crystal; space group; theory; remark; top optical phonon [cm-1]
Bi2LaLi3S6; C2/m; ML-DFT (r2SCAN); without LO-TO splitting; 305
HgSe; F-43m; ML-r²SCAN+rVV10; without LO-TO splitting; 136
Be3Ni2Si; P31m; ML-DFT (r2SCAN); without LO-TO splitting; 651
Rb2CdNp3O12; P42/mmc; ML-DFT (r2SCAN); without LO-TO splitting; 832
ZrAgKS3; C2/c; ML-r²SCAN+rVV10; without LO-TO splitting; 344
MoLu2Ba3O9; P-3m1; ML-DFT (r2SCAN); without LO-TO splitting; 811
Zn2MgTeSe2; P2_1; ML-DFT (r2SCAN); without LO-TO splitting; 284
KBiO2; C2/c; ML-DFT (r2SCAN); without LO-TO splitting; 539
In2WO7; C2/m; ML-r²SCAN+rVV10; without LO-TO splitting; 1042
AgS2Cl7; P-1; ML-DFT (r2SCAN); without LO-TO splitting; 509
ZnCu7; P4/mmm; ML-DFT (r2SCAN); without LO-TO splitting; 254
SrHgS2; C2; ML-r²SCAN+rVV10; without LO-TO splitting; 356
Fe6Ge2Si; P-62m; ML-DFT (r2SCAN); without LO-TO splitting; 432
Cu3MoS4; P-43m; ML-DFT (r2SCAN); without LO-TO splitting; 418
strontium pyrosulfate; Fmm2; ML-DFT (r2SCAN); without LO-TO splitting; 1331
MgCl2; P42/mnm; ML-DFT (r2SCAN); without LO-TO splitting; 333
In2Ag3BSe6; R-3m; ML-DFT (r2SCAN); without LO-TO splitting; 539
AgPb3SbO6; R-3c; ML-DFT (r2SCAN); without LO-TO splitting; 642
GeTiSbSe6; P-31c; ML-r²SCAN+U; without LO-TO splitting; 288
AgZnAlTe3; C2221; ML-r²SCAN+rVV10; without LO-TO splitting; 325
RuBa6O12; P-1; ML-DFT (r2SCAN); without LO-TO splitting; 740
Cr2GeO4; Pnma; ML-r²SCANh; without LO-TO splitting; 795
chromium diphosphide; Pnnm; ML-DFT (r2SCAN); without LO-TO splitting; 479
BaYCuTe2O; Cmcm; ML-r²SCAN+rVV10; without LO-TO splitting; 426
mercury selenogallate; I-4; ML-r²SCAN+rVV10; without LO-TO splitting; 256
Ca15Si4Sn2N18; C2/c; ML-DFT (r2SCAN); without LO-TO splitting; 877
K6WO6; R-3; ML-DFT (r2SCAN); without LO-TO splitting; 694
CrCaP2O7; P-1; ML-r²SCAN+U; without LO-TO splitting; 1198
C9H19ClN2O2S2Si; Pc; ML-r²SCAN+rVV10; without LO-TO splitting; 3315
WBi5NbO14; P-1; ML-r²SCANh; without LO-TO splitting; 900
GaZnCu; Pnma; ML-DFT (r2SCAN); without LO-TO splitting; 234
zinc orthoarsenate; C2/c; ML-DFT (r2SCAN); without LO-TO splitting; 882